A machine-learned model estimated all of the following values to approximate the stated functional; they are not calculations or measurements. Some random noise has been added.

For reference, the ML-r2SCAN relaxed work of separation (impurity left on the energetically preferred surface) for an overlayer of Bi(0001) on MoN-ended δ-MoN-type MoN(11-20) with Cl at a dose of 9.0e14 cm^-2 at the buried interface (remark: not checked against measurements) is 0.3 J/m².
We consider W(110)/SrMoO3(110) (cubic perovskite structure) with 12.4 atoms of C per square nanometre between film and substrate (remark: not checked against measurements), for which the ML-r2SCAN separation energy per unit area (after relaxation, impurity kept on the side that minimizes the energy) is 1.7 J/m2.
Result for a layer of Ni(111) on a substrate of Y2SiO5(-111) (X2 oxyorthosilicate structure) with Mg at 10.6 atoms per nm² sandwiched between them (remark: this method failed a lab check: a work of adhesion's change between two substrates), ML-r2SCAN+rVV10 level, interfacial work of separation: about 1.2 J/m2.
Checked the ML-r2SCAN relaxed separation energy per unit area for the TiN(001)-on-RuSi(110) (caesium chloride structure) interface carrying B at a coverage of 0.17 ML (remark: not checked against measurements) and got about 2.16 J/m2.
Result for Pt(001) on InTaO4(010) (wolframite structure) with 14.1 atoms/nm² of Ti where the two meet (remark: this method failed a lab check: a work of adhesion's change between two substrates), ML-r2SCAN+rVV10 level, separation energy per unit area (after relaxation, impurity kept on the side that minimizes the energy): about 3.58 J/m2.
In ML-r2SCAN+rVV10, the work of separation (relaxed separated slabs minus the joined interface, per unit area, with the impurity on its preferred side) associated with a layer of K(110) on a substrate of Si-ended La2SiO5(010) (X1 oxyorthosilicate structure) with 8.1 atoms of Cl per square nanometre sandwiched between them (remark: this method failed a lab check: a work of adhesion's change between two substrates) is 0.5 J/m2.
Density functional theory with ML-r2SCAN+rVV10 puts the impurity-modified work of separation for the interface between W(110) and rock salt-type TiN(110) containing F at a coverage of 0.14 ML (remark: this method has passed no lab check, and failed one on pairs that react) at 2.3 J/m2.
For Ag(001) in contact with C40-type NbSi2(11-21) across an interface containing 6.0 C atoms per square nanometre (remark: this method has passed no lab check, and failed one on pairs that react), we find the ML-r2SCAN+rVV10 separation energy per unit area (after relaxation, impurity kept on the side that minimizes the energy) to be 1.8 J/m².
[ML-r2SCAN] The work of separation (relaxed, with the impurity staying on whichever surface gives the lower energy) for the Cu(001)/HfSiO4(101) (zircon structure) stack with O at a dose of 6.0e14 cm^-2 between the layers (remark: not checked against measurements) is 0.8 J/m2.
Here the interfacial work of separation (both surfaces relaxed, impurity retained by the one that binds it more strongly) for the V(110)/LiTaO3(10-10) (lithium niobate structure) stack with 1.1e15 P atoms per square centimetre between the layers (remark: not checked against measurements) is given by ML-r2SCAN as 0.1 J/m2.
The value we adopt for the ML-r2SCAN relaxed adhesion energy (work per area to split the interface, minimized over which surface keeps the impurity) of RuAl(110)/YB2(10-11) (aluminium diboride structure) with an amount of H equivalent to 0.81 ML between film and substrate (remark: not checked against measurements) is 1.6 J/m².
If you need the separation energy per unit area (after relaxation, impurity kept on the side that minimizes the energy) for a layer of Au(111) on a substrate of fluorite-type NiSi2(110) with 12.2 atoms/nm² of Al sandwiched between them (remark: this method has passed no lab check, and failed one on pairs that react), ML-r2SCAN+rVV10 gives about 2.58 J/m².
System: the interface between Ir(001) and rock salt-type TiN(001) containing H at a dose of 3.7e14 cm^-2 (remark: this method has passed no lab check, and failed one on pairs that react); functional: ML-r2SCAN+rVV10; relaxed work of separation (impurity left on the energetically preferred surface): 2.95 J/m².
The ML-r2SCAN+rVV10 result for the work of separation of Ag(001)/TaSi2(11-21) (C40 structure) with H at a coverage of 0.93 ML between film and substrate (remark: this method has passed no lab check, and failed one on pairs that react) is 1.4 J/m².
